Machine-learning estimates, not calculations

{"compound": "β-Ga2O3", "system": "complex of zinc in place of one gallium atom and a Mn_i interstitial", "method": "ML-estimated HSE06", "complex binding energy with E_F at mid-gap [eV]": 1.21}
{"compound": "4H-SiC", "system": "Co on the C site next to a N interstitial", "method": "ML-predicted HSE06", "remark": "shallow levels aren't counted", "0/-1 charge-state transition energy above the VBM [eV]": 2.42}
{"compound": "SiO2", "space_group": "P3221", "system": "Au migration by the interstitial mechanism, α-quartz, charge +3", "method": "ML-HSE06", "energy barrier for diffusion (excluding formation) [eV]": 0.68}
{"compound": "zinc-blende BAs", "system": "one Al atom in place of a host B atom as a nearest neighbour of interstitial Ni", "method": "estimated HSE06", "charge-neutral pair binding energy [eV]": 0.07}
{"compound": "monoclinic HfO2", "space_group": "P21/c", "system": "P_Hf-Y_Hf complex", "method": "estimated HSE06", "remark": "shallow levels aren't counted", "+2/+1 ionization level above the VBM [eV]": 0.23}
{"compound": "orthorhombic Si2N2O", "system": "1NN complex of Mo on the Si sublattice with the Ga-on-Si substitution", "method": "ML-estimated HSE06", "neutral binding energy [eV]": 2.45}
{"compound": "rutile GeO2", "space_group": "P42/mnm", "system": "Ga_Ge-Lu_Ge complex", "method": "ML-HSE06", "charge-neutral pair binding energy [eV]": 0.77}
{"compound": "zinc-blende GaP", "space_group": "F-43m", "system": "S_P-Ta_Ga pair", "method": "ML-HSE06", "energy gain upon S_P(+1) + Ta_Ga(+2) → S_P–Ta_Ga(+3) [eV]": -1.02}
{"compound": "bixbyite Y2O3", "system": "nearest-neighbor pair of an oxygen interstitial and an extra, interstitial potassium atom", "method": "ML-estimated HSE06", "pair binding energy at total charge +2 [eV]": -0.17}
{"compound": "wurtzite GaN", "space_group": "P63mc", "system": "nearest-neighbor pair of Zr in place of one Ga atom and a W atom occupying a Ga site", "method": "surrogate HSE06", "Fermi-level-dependent binding energy at the valence band's top [eV]": -1.31}
{"compound": "ZrO2", "space_group": "P42/nmc", "system": "interstitial Nb diffusion, tetragonal, charge +3", "method": "ML-HSE06", "long-range migration barrier [eV]": 1.92}
{"compound": "Ge", "system": "Nb_Ge–V_Ge pair, q = -1, diamond-cubic", "method": "ML-predicted HSE06", "migration barrier [eV]": 1.72}